Neural-network predictions for real and hypothetical materials (not simulated directly):

With ML-r2SCAN+rVV10, we obtain for amorphous Si13Ge6Te56Se25 (remark: a learned potential made the glass) a density of 4.77 g/cm³.
Calculations on glassy Co-B-Fe (28 at.% B and 5 at.% Fe, balance Co) with ML-r2SCAN (remark: a learned potential made the glass) yield a density of 8.10 g/cm³.
With ML-r2SCAN+rVV10, we obtain for amorphous Hf69Y25Sc6 oxynitride with 6% N (remark: a learned potential made the glass) a density of 8.21 g/cm³.
With ML-r2SCAN+rVV10, we obtain for hafnium gallium aluminum oxide glass (Ga/(Hf+Ga+Al) = 0.34, Al/(Hf+Ga+Al) = 0.11) (remark: a learned potential made the glass) a density of 7.60 g/cm³.
With ML-r2SCAN+rVV10, we obtain for niobium gallium titanium oxide glass (Nb0.83Ga0.13Ti0.04O2.35) (remark: a learned potential made the glass) a density of 4.20 g/cm³.
With ML-r2SCAN+rVV10, we obtain for glassy In-Ge-Ga (19 at.% Ge and 18 at.% Ga, balance In) (remark: a learned potential made the glass) a density of 6.40 g/cm³.
Calculations on amorphous Si69Ge16Zn10Sn5 oxide with ML-r2SCAN+rVV10 (remark: a learned potential made the glass) yield a density of 2.85 g/cm³.
Calculations on amorphous Ti50La31Co19 oxide with ML-r2SCAN+rVV10 (remark: a learned potential made the glass) yield a density of 5.09 g/cm³.
Calculations on aluminum tantalum oxide glass (Ta/(Al+Ta) = 0.47) with ML-r2SCAN+rVV10 (remark: a learned potential made the glass) yield a density of 5.85 g/cm³.
Calculations on amorphous Ge29Sb42Te17Se12 with ML-r2SCAN+rVV10 (remark: a learned potential made the glass) yield a density of 5.67 g/cm³.
Calculations on amorphous Bi37La32Cu23Al8 oxide with ML-r2SCAN+rVV10 (remark: a learned potential made the glass) yield a density of 6.88 g/cm³.
Calculations on gallium aluminum zirconium oxide glass (Al/(Ga+Al+Zr) = 0.47, Zr/(Ga+Al+Zr) = 0.05) with ML-r2SCAN+rVV10 (remark: a learned potential made the glass) yield a density of 4.32 g/cm³.
With ML-r2SCAN+rVV10, we obtain for amorphous B oxynitride with 52% N (remark: a learned potential made the glass) a density of 2.12 g/cm³.
Calculations on B-Y-La-O glass (cation ratio B:Y:La = 76:18:6) with ML-r2SCAN+rVV10 (remark: a learned potential made the glass) yield a density of 3.20 g/cm³.
Calculations on Ge2Sb3Te5 glass with ML-r2SCAN+rVV10 (remark: a learned potential made the glass) yield a density of 5.76 g/cm³.
Calculations on amorphous Ge11Te63S26 with ML-r2SCAN+rVV10 (remark: a learned potential made the glass) yield a density of 4.85 g/cm³.
With ML-r2SCAN+rVV10, we obtain for barium boron aluminum oxide glass (B/(Ba+B+Al) = 0.21, Al/(Ba+B+Al) = 0.07) (remark: a learned potential made the glass) a density of 5.05 g/cm³.
With ML-r2SCAN+rVV10, we obtain for amorphous Y7Te76In17 (remark: a learned potential made the glass) a density of 5.72 g/cm³.
With ML-r2SCAN+rVV10, we obtain for SiTiON glass (19.1 at.% Si, 15 at.% Ti, 61.3 at.% O and 4.6 at.% N) (remark: a learned potential made the glass) a density of 2.88 g/cm³.
Calculations on amorphous Sb36As15Te49 with ML-r2SCAN+rVV10 (remark: a learned potential made the glass) yield a density of 5.79 g/cm³.
With ML-r2SCAN+rVV10, we obtain for zinc germanium yttrium oxide glass (Ge/(Zn+Ge+Y) = 0.25, Y/(Zn+Ge+Y) = 0.2) (remark: a learned potential made the glass) a density of 5.20 g/cm³.
With ML-r2SCAN+rVV10, we obtain for tellurium boron lead oxide glass (B/(Te+B+Pb) = 0.25, Pb/(Te+B+Pb) = 0.12) (remark: a learned potential made the glass) a density of 5.44 g/cm³.
Calculations on indium gallium hafnium oxide glass (Ga/(In+Ga+Hf) = 0.27, Hf/(In+Ga+Hf) = 0.14) with ML-r2SCAN+rVV10 (remark: a learned potential made the glass) yield a density of 6.89 g/cm³.
Calculations on amorphous Al47Zr35Hf18 oxynitride with 50% N with ML-r2SCAN+rVV10 (remark: a learned potential made the glass) yield a density of 5.52 g/cm³.